Machine-learning estimates, not calculations

Compound; Space group; Case; Method; Binding energy of the complex (positive means attraction) for Sr_Hf⁰ + W_Hf²⁺ ⇌ (Sr_Hf-W_Hf)²⁺ [eV]
HfZrO4; Pc; Sr on Hf's site next to W on Hf's site, an ordered alloy; estimated hybrid DFT (HSE06); 0.37